Predictions of a model fitted to DFT for materials that may not exist (not calculations):

Calculations on Ag2SrRbCsCl6 [C2/m] with ML-r²SCAN+rVV10 yield a predicted E_gap of 3.33 eV. Calculations on CoFe2CrSb2 [Pmc2_1] with ML-r²SCAN yield a predicted E_gap of 0.00 eV. With ML-r²SCAN+rVV10, we obtain for AgK2TaTe4 [C2] a predicted E_gap of 1.29 eV. With ML-r²SCAN, we obtain for PtZr3Nb2 [Cm] a predicted E_gap of 0.00 eV.